Surrogate-model predictions

{"compound": "α-Al2O3", "system": "first-neighbour pair formed by Sc substituting for Al and the Ge-on-Al substitution", "method": "estimated HSE06", "remark": "shallow levels aren't counted", "thermodynamic charge transition level (+1/-1) from the valence band [eV]": 5.53}
{"compound": "alpha-quartz SiO2", "space_group": "P3221", "system": "interstitial N directly beside substitutional F on the O site", "method": "estimated HSE06", "remark": "shallow levels aren't counted", "position of the 0/-2 level above the VBM [eV]": 7.14}
{"compound": "TiO2", "space_group": "P42/mnm", "system": "Ni atom at an interstitial site, q = 0, rutile", "method": "ML-predicted HSE06", "long-range migration barrier [eV]": 0.54}
{"compound": "Hf0.5Zr0.5O2 in hafnia's polar orthorhombic form, with Hf and Zr in alternate (001) planes", "system": "Li_Zr-V_Zr pair", "method": "surrogate HSE06", "binding energy (positive if they attract) (Fermi level at the conduction band's bottom) [eV]": -1.24}
{"compound": "silicon", "system": "1NN complex of one Mn atom in an interstitial position with interstitial F", "method": "surrogate HSE06", "remark": "shallow levels aren't counted", "transition level below conduction band (+1/0) [eV]": 0.53}
{"compound": "zinc-blende ZnSe", "system": "vacancy of Se next to interstitial C", "method": "ML-estimated HSE06", "binding energy (positive if they attract) (Fermi level at mid-gap) [eV]": 1.5}
{"compound": "polar orthorhombic HfO2", "system": "Mo on Hf's site next to Sc on Hf's site", "method": "surrogate HSE06", "binding energy (positive if they attract) (Mo_Hf(-6) + Sc_Hf(-1) → Mo_Hf–Sc_Hf(-7)) [eV]": -0.68}
{"compound": "CaF2", "space_group": "Fm-3m", "system": "Cl(F) diffusing via V(F) in the +1 charge state, fluorite-type", "method": "ML-predicted r2SCAN", "migration barrier [eV]": 1.88}
{"compound": "4H-SiC", "system": "S substituting for C beside As in place of one Si atom", "method": "ML-estimated HSE06", "neutral-state association energy [eV]": 1.05}
{"compound": "InGaZnO4", "space_group": "P2/m", "system": "one Ag atom in place of a host Ga atom immediately neighbouring Y at a site normally held by In, an ordered alloy", "method": "surrogate HSE06", "pair binding energy at total charge 0 [eV]": 0.12}
{"compound": "zinc-blende BAs", "system": "+2 state of the Cd_B-V_B pair", "method": "ML-predicted r2SCAN", "diffusion barrier [eV]": 3.46}
{"compound": "cubic Y2O3", "space_group": "Ia-3", "system": "W on the Y sublattice next to one C atom in an interstitial position", "method": "ML-estimated HSE06", "binding energy (positive if they attract) (W_Y(-1) + C_i(-2) → W_Y–C_i(-3)) [eV]": 1.27}